Estimated by a model fitted to DFT

According to ML-estimated r2SCAN meta-GGA, interstitial vanadium diffusion in AlN (q=+1) has a migration barrier of 2.39 eV. According to ML-estimated HSE06 hybrid DFT, the Be-vacancy pair (Be_Si–V_Si) in HfSiO₄ (I4₁/amd) has a binding energy E_b for p-type limit, E_F = E_v (positive = bound) of 0.64 eV. According to ML-HSE06 hybrid DFT, an interstitial F atom neighboring an interstitial vanadium atom in GaN has a binding energy E_b for (Fᵢ–vanadiumᵢ) (q = 0) from Fᵢ (q = -1) + vanadiumᵢ (q = +1) (positive = bound) of 1.07 eV. At the ML-predicted HSE06 hybrid DFT level, Se on O's site next to a vacancy of Zr in HfZrO4 (Pc) (an ordered alloy) shows a binding energy E_b for (Se_O–V_Zr) (q = +4) from Se_O (q = +4) + V_Zr (q = 0) (positive = bound) of 6.74 eV. According to ML-predicted HSE06 hybrid DFT, Ag on Si's site next to interstitial Mn in diamond cubic Si (Fd-3m) has a binding energy E_b for neutral defects (positive = bound) of 2.03 eV. At the ML-HSE06 hybrid DFT level, the As-I pair (As_Si–I_Ge) in zinc-blende Si₀.₅Ge₀.₅ (F4̄3m) (an ordered alloy) shows a binding energy E_b for (As_Si–I_Ge) (q = +2) from As_Si (q = +1) + I_Ge (q = +1) (positive = bound) of 0.32 eV. According to ML-predicted r2SCAN meta-GGA, Agᵢ diffusion in diamond-cubic C (Fd3̄m) (q=0) has a migration barrier of 2.04 eV. At the ML-predicted r2SCAN meta-GGA level, Sᵢ diffusion in fluorite-type CaF₂ (Fm3̄m) (q=-2) shows a migration barrier of 0.99 eV. According to ML-HSE06 hybrid DFT, the Ge-Lu pair (Ge_Y–Lu_Y) in cubic Y₂O₃ (Ia3̄) (remark: shallow levels aren't counted) has an ε(−/2−) − E_v of 5.14 eV. At the surrogate HSE06 hybrid DFT level, the Cd-F pair (Cd_Mg–Fᵢ) in MgO shows a binding energy E_b for neutral defects (positive = bound) of 0.47 eV. At the estimated HSE06 hybrid DFT level, the Nb-C pair (Nb_Zr–Cᵢ) in monoclinic ZrO₂ (P2₁/c) (remark: shallow levels aren't counted) shows an ε(−/2−) − E_v of 4.44 eV. According to ML-estimated HSE06 hybrid DFT, the Mo-Ti pair (Mo_Ga–Ti_Ga) in monoclinic Ga₂O₃ has a binding energy E_b for (Mo_Ga–Ti_Ga) (q = +2) from Mo_Ga (q = +1) + Ti_Ga (q = +1) (positive = bound) of -0.32 eV. At the surrogate HSE06 hybrid DFT level, Cl on As's site next to Sr on Ga's site in zinc-blende GaAs (F-43m) shows a binding energy E_b for (Cl_As–Sr_Ga) (q = +1) from Cl_As (q = +2) + Sr_Ga (q = -1) (positive = bound) of 1.4 eV. At the ML-predicted r2SCAN meta-GGA level, vacancy-mediated B diffusion on the Ta sublattice in WC-type TaN (P6̄m2) shows a migration barrier of 3.48 eV. According to surrogate HSE06 hybrid DFT, the Mn-vacancy pair (Mn_Ti–V_O) in tetragonal TiSrO₃ has a binding energy E_b for E_F = E_v + E_g/2 (positive = bound) of 0.28 eV. According to ML-HSE06 hybrid DFT, the Se-Ni pair (Se_S–Niᵢ) in molybdenite (MoS₂) (P6₃/mmc) has a binding energy E_b for neutral defects (positive = bound) of -0.04 eV.